Estimated by a model fitted to DFT

ML-predicted HSE06 run on monoclinic HfO2, substitutional Sc on the Hf site in the first coordination shell of Si substituting for O (remark: shallow levels aren't counted) finished: transition level above valence band (-2/-3) = 3.83 eV
surrogate r2SCAN run on SiC (space group P63mc), vacancy-mediated zinc diffusion, 4H, on Si's site, paired with a vacancy of Si, charge +1 finished: migration energy = 4.24 eV